These calculated values have been blurred a little, so none is exact

According to approximate HSE06 hybrid DFT, Mg on Hf's site next to Ta on Hf's site in monoclinic HfO2 (space group P21/c) (remark: the host may rearrange around Mg_Hf–Ta_Hf(+1)) has a (+1/-1) charge transition level above the VBM of 1.36 eV.